ML-r2SCAN predicts that Ga3Zn4MgY2 (P-4m2) has an E_f of -0.5 eV per atom.

ML-r²SCAN+rVV10 with HSE06 band edges gives Ca3AsN(100)/Cu3VSe4(100), coincidence cell 2 a VBO (Ca3AsN relative to Cu3VSe4) of 1.3 eV.

ML-r²SCAN+rVV10 gives Pb(001) on an anatase-structured TiO2(001) substrate (remark: this method failed a lab check) an ideal work of separation (W_sep) of 0.5 J m⁻².

ML-r²SCAN+rVV10 predicts that Bi6RhPd (C2/m) has a plasma energy ħω_p of 2.9 eV.

ML-r²SCAN+rVV10 predicts that Ru(0001) on an Al-terminated Nb2AlC(0001) substrate (remark: this method failed a lab check) has an ideal work of separation (W_sep) of 4.9 J m⁻².

ML-r²SCAN+rVV10 with HSE06 band edges gives SnF3(100)/Na3P(0001), coincidence cell 2 a VBO (SnF3 relative to Na3P) of -2.8 eV.

ML-r2SCAN gives an YSb/SiO2 gate stack (remark: a learned potential made the glass) an unrelaxed work of separation of 1.0 J m⁻².

ML-r²SCAN+rVV10 predicts that the (001) surface of NbP3O10 (P-4m2) (from the bulk band edges) has an ionization potential (IP) of 8.9 eV.